1. melt-quenched amorphous 81.9BaO·14.5SnO$_2$·3.6Al$_2$O$_3$: ML-r2SCAN meta-GGA (remark: a learned potential made the glass) static dielectric constant 16.5
2. melt-quenched amorphous Zr$_{0.59}$Si$_{0.41}$ON$_{0.667}$: ML-r2SCAN meta-GGA (remark: a learned potential made the glass) static dielectric constant 18.0
3. amorphous Ge51Se33S16: ML-r2SCAN meta-GGA (remark: a learned potential made the glass) static dielectric constant 19.8
4. amorphous Si73P22Fe5 oxide: ML-r2SCAN meta-GGA (remark: a learned potential made the glass) static dielectric constant 4.20
5. amorphous C43Se57: ML-r2SCAN meta-GGA (remark: a learned potential made the glass) static dielectric constant 6.99
6. melt-quenched amorphous 59.7PbO·29.3ZrO$_2$·4.7La$_2$O$_3$·6.3WO$_3$: ML-r2SCAN meta-GGA (remark: a learned potential made the glass) static dielectric constant 21.7
7. amorphous Zn46Sn33Ga21 oxide: ML-r2SCAN meta-GGA (remark: a learned potential made the glass) static dielectric constant 13.9
8. amorphous Si71C22N7 at 2.227 g/cm³: ML-r2SCAN meta-GGA (remark: a learned potential made the glass) static dielectric constant 15.6
9. amorphous Zn51P49 oxide: ML-r2SCAN meta-GGA (remark: a learned potential made the glass) static dielectric constant 7.5
10. melt-quenched amorphous K$_{0.57}$Al$_{0.43}$O$_{0.566}$N$_{0.243}$: ML-r2SCAN meta-GGA (remark: a learned potential made the glass) static dielectric constant 9.6
11. melt-quenched amorphous 55BaO·31WO$_3$·14HfO$_2$: ML-r2SCAN meta-GGA (remark: a learned potential made the glass) static dielectric constant 12.1
12. melt-quenched amorphous 41.7SnO$_2$·39.3ZnO·19Al$_2$O$_3$: ML-r2SCAN meta-GGA (remark: a learned potential made the glass) static dielectric constant 12.5
13. amorphous Ge36Te46Se13S5: ML-r2SCAN meta-GGA (remark: a learned potential made the glass) static dielectric constant 21.0
14. melt-quenched amorphous 42.4SiO$_2$·40MgO·12.9B$_2$O$_3$·4.7Al$_2$O$_3$: ML-r2SCAN meta-GGA (remark: a learned potential made the glass) static dielectric constant 6.09
15. melt-quenched amorphous 52SiO$_2$·48HfO$_2$: ML-r2SCAN meta-GGA (remark: a learned potential made the glass) static dielectric constant 8.8
16. melt-quenched amorphous In$_4$Te$_4$Se$_{92}$: ML-r2SCAN meta-GGA (remark: a learned potential made the glass) static dielectric constant 10.2
17. melt-quenched amorphous 67.5ZnO·23.8In$_2$O$_3$·8.6Ga$_2$O$_3$: ML-r2SCAN meta-GGA (remark: a learned potential made the glass) static dielectric constant 14.0
18. amorphous B61Si39 oxynitride with 18% N: ML-r2SCAN meta-GGA (remark: a learned potential made the glass) static dielectric constant 3.98
19. melt-quenched amorphous 53.6HfO$_2$·34.6TiO$_2$·11.7Al$_2$O$_3$: ML-r2SCAN meta-GGA (remark: a learned potential made the glass) static dielectric constant 19.3
20. amorphous In65Al18B17 oxide: ML-r2SCAN meta-GGA (remark: a learned potential made the glass) static dielectric constant 13.1
21. melt-quenched amorphous 61.5SnO$_2$·35.9GeO$_2$·2.6In$_2$O$_3$: ML-r2SCAN meta-GGA (remark: a learned potential made the glass) static dielectric constant 12.5
22. melt-quenched amorphous 63.9ZnO·20.9SiO$_2$·10.5SnO$_2$·4.7In$_2$O$_3$: ML-r2SCAN meta-GGA (remark: a learned potential made the glass) static dielectric constant 11.4
23. melt-quenched amorphous 65HfO$_2$·28TiO$_2$·7MgO: ML-r2SCAN meta-GGA (remark: a learned potential made the glass) static dielectric constant 21.2
24. melt-quenched amorphous 71.4HfO$_2$·9.9La$_2$O$_3$·18.7BaO: ML-r2SCAN meta-GGA (remark: a learned potential made the glass) static dielectric constant 18.3
25. melt-quenched amorphous 70.1SiO$_2$·16.9P$_2$O$_5$·13Bi$_2$O$_3$: ML-r2SCAN meta-GGA (remark: a learned potential made the glass) static dielectric constant 6.81
26. melt-quenched amorphous 73.9Bi$_2$O$_3$·26.1ZnO: ML-r2SCAN meta-GGA (remark: a learned potential made the glass) static dielectric constant 24.2
27. a-Ag$_{50}$Ga$_{30}$Ge$_{20}$: ML-r2SCAN meta-GGA (remark: a learned potential made the glass) static dielectric constant 20.6
28. amorphous Zr63Mo37 oxide: ML-r2SCAN meta-GGA (remark: a learned potential made the glass) static dielectric constant 19.1
29. melt-quenched amorphous Si$_{64}$N$_{13}$H$_{23}$ (at.%, density 2.310 g/cm³): ML-r2SCAN meta-GGA (remark: a learned potential made the glass) static dielectric constant 13.4
30. amorphous Fe54Ir46 oxynitride with 45% N: ML-r2SCAN meta-GGA (remark: a learned potential made the glass) static dielectric constant 18.7
31. amorphous B58N42 at 3.317 g/cm³: ML-r2SCAN meta-GGA (remark: a learned potential made the glass) static dielectric constant 10.3
32. amorphous Si52Mo33Ge15 oxide: ML-r2SCAN meta-GGA (remark: a learned potential made the glass) static dielectric constant 5.93